Q: What does ML-DFT-r2SCAN give for the (100) facet of BeCsF2O3P (space group P213)?
A: The ionization potential is 6.87 eV.

Q: What does ML-DFT-r2SCAN give for Ti3Mn3Si4 (space group P1)?
A: The mean linear thermal expansion at 300 K is 9.5 ppm/K.

Task: estimate the ML-DFT-HSE06 result for Mn3O4Rb2 (space group Ibam).
Answer: electronic permittivity 3.44

Task: estimate the ML-r2SCAN with HSE06's shift result for Ge20Si54Te26 glass (at.%) (remark: a learned potential made the glass; this method failed a lab check).
Answer: predicted Tauc gap 0.82 eV

Task: estimate the ML-r2SCAN+rVV10 with HSE06 band edges result for the Ni(001)/Al2SiO5(101) interface.
Answer: electron barrier 2.90 eV

Task: estimate the ML-DFT-r2SCAN result for molybdenum containing dissolved titanium at 850 kelvin.
Answer: free energy of segregation to grain boundaries -0.10 eV

Task: estimate the ML-DFT-r2SCAN result for the (331) facet of MgNi4Sc (space group F-43m).
Answer: surface energy 2.06 J/m²

Q: What does ML-DFT-r2SCAN give for an amorphous SiO2/HfO2 stack with an oxide layer whose cations are 75% lanthanum and 25% tellurium (remark: a learned potential made the glass; this method failed a lab check; the HfO2 is largely crystalline)?
A: The threshold shift is -0.617 V.

Q: What does ML-r2SCAN+rVV10 give for the CuAu(101)/TiO2-terminated SrTiO3(001) interface (remark: this method failed a lab check)?
A: The work of separation is 1.01 J/m².

Task: estimate the ML-DFT-r2SCAN result for Cu2Pd3Zr2 (space group C2/m).
Answer: predicted band gap 0.00 eV

Q: What does ML-DFT-HSE06 give for AsCrErO6 (space group P21)?
A: The electronic permittivity is 4.41.

Task: estimate the ML-r2SCAN with HSE06 band edges result for Al_Ge in β-NaFeO2-type CdGeN2 (remark: further charges may be stable).
Answer: transition level above valence band (+1/0) 0.22 eV